# ML estimates for possibly hypothetical materials (not calculations)

ML-r2SCAN meta-GGA run on SrYIn2 [Pmn21] finished: imaginary dielectric function ε_2 (interband only) at 3 eV = 10.0